Within ML-r2SCAN, Co5RhNb6 (space group Immm) is found to have a plasma frequency of 3.8 eV.
Within ML-r2SCAN, Sr3Cu9Ge4Ir4 (space group Cmcm) is found to have a plasma frequency of 2.7 eV.
Within ML-r2SCAN, Hf6SiIr7 (space group P1) is found to have a plasma frequency of 2.4 eV.
Zr3RhPt2CuNi2 (space group Amm2) was studied in ML-r2SCAN, where its plasma frequency equals 3.3 eV.
Cd17K2 (space group R-3m) was studied in ML-r2SCAN, where its plasma frequency equals 4.1 eV.
Within ML-r2SCAN, LaSrIn2Pd2 (space group P63/mmc) is found to have a plasma frequency of 4.1 eV.
Within ML-r2SCAN, Ca3Sc2Cu5SiIr (space group P-4m2) is found to have a plasma frequency of 3.4 eV.
Within ML-r2SCAN, FeNi6Pd2 (space group C2/m) is found to have a plasma frequency of 5.5 eV.
SrZn2Ge2 (space group P21/m) was studied in ML-r2SCAN, where its plasma frequency equals 4.2 eV.
Within ML-r2SCAN, W31N48 (space group C2) is found to have a plasma frequency of 1.0 eV.
Within ML-r2SCAN, Rh3Al2 (space group C2/m) is found to have a plasma frequency of 4.0 eV.
Within ML-r2SCAN, FeInNiGe (space group F-43m) is found to have a plasma frequency of 4.3 eV.
Li8Se (space group I4/mmm) was studied in ML-r2SCAN, where its plasma frequency equals 4.5 eV.
Within ML-r2SCAN, LaFe2In2 (space group I4/mmm) is found to have a plasma frequency of 2.9 eV.
Cu3MnSr2As4 (space group P63/m) was studied in ML-r2SCAN, where its plasma frequency equals 3.1 eV.
Within ML-r2SCAN, AuPd5P2 (space group Immm) is found to have a plasma frequency of 4.1 eV.
AlMnMo2 (space group Immm) was studied in ML-r2SCAN, where its plasma frequency equals 3.6 eV.
GaCuTa (space group P4/mmm) was studied in ML-r2SCAN, where its plasma frequency equals 4.9 eV.
Mg35SnIrPd (space group P21) was studied in ML-r2SCAN, where its plasma frequency equals 3.6 eV.
Within ML-r2SCAN, AuCu2GaZn2Mg3 (space group C2/m) is found to have a plasma frequency of 6.1 eV.
Within ML-r2SCAN, Hg4Cu3FeLa2 (space group P-4m2) is found to have a plasma frequency of 3.1 eV.
Within ML-r²SCAN+U, ZrFeCa2O6 (space group Fm-3m) is found to have a plasma frequency of 2.4 eV.
Sc3SiB5 (space group P-3m1) was studied in ML-r²SCAN+rVV10, where its plasma frequency equals 4.3 eV.
Within ML-r2SCAN, GaVTi6 (space group P-6m2) is found to have a plasma frequency of 1.9 eV.
Within ML-r²SCAN+U, Nb2Ti2SrS6 (space group P4/mmm) is found to have a plasma frequency of 2.3 eV.
Fe2EuSi2 (space group I4/mmm) was studied in ML-r2SCAN, where its plasma frequency equals 2.9 eV.
Within ML-r2SCAN, Pb3Pt4CoDy3La7 (space group P63/mcm) is found to have a plasma frequency of 1.9 eV.
Within ML-r2SCAN, Pt3RhCa2 (space group Cm) is found to have a plasma frequency of 3.5 eV.
Within ML-r2SCAN, Au6Sr2Sb5 (space group P-4m2) is found to have a plasma frequency of 3.5 eV.
Zn3NiAl (space group P1) was studied in ML-r2SCAN, where its plasma frequency equals 5.0 eV.
Sn3Si (space group I4/mcm) was studied in ML-r2SCAN, where its plasma frequency equals 4.6 eV.
AgPt3Ti8 (space group P2/c) was studied in ML-r²SCAN, from the Fermi surface, where its mean plasma frequency equals 2.8 eV.